{"formula": "Ni3O24TaTi8", "sg": "R3m", "xc": "ML-r2SCAN", "estimated energy band gap [eV]": 0.10}
{"formula": "AlAs3Ba4Sn2Zr8", "sg": "I4mm", "xc": "ML-r2SCAN", "estimated energy band gap [eV]": 0.00}
{"formula": "B12BaSr", "sg": "Fm-3m", "xc": "ML-r2SCAN", "estimated energy band gap [eV]": 0.00}
{"formula": "F10FeMnTl2", "sg": "P1", "xc": "ML-r2SCAN+U", "estimated energy band gap [eV]": 1.21}
{"formula": "TbMn2Be2", "sg": "C2/c", "xc": "ML-r2SCAN", "remark": "4f levels left out", "estimated energy band gap [eV]": 0.00}
{"formula": "AgGa4Pt2", "sg": "R-3m", "xc": "ML-r2SCAN", "estimated energy band gap [eV]": 0.00}
{"formula": "Y3CoGe5", "sg": "P6/mmm", "xc": "ML-PBEsol", "estimated energy band gap [eV]": 0.00}
{"formula": "Sb4Sc5Te", "sg": "I4/mmm", "xc": "ML-r2SCAN", "estimated energy band gap [eV]": 0.00}
{"formula": "BaGeNNi", "sg": "Amm2", "xc": "ML-r2SCAN", "estimated energy band gap [eV]": 0.00}
{"formula": "HfN8V6Zr2", "sg": "I-4m2", "xc": "ML-r2SCAN", "estimated energy band gap [eV]": 0.00}
{"formula": "BiCu3MnPo3", "sg": "I41/amd", "xc": "ML-r2SCAN", "estimated energy band gap [eV]": 0.00}
{"formula": "AuCuS3Se", "sg": "P21/m", "xc": "ML-r2SCAN", "estimated energy band gap [eV]": 0.33}